formula, space group, functional, ε_s
Sr3ZrTi2Si3O15, C2/c, ML-PBE0, 27.2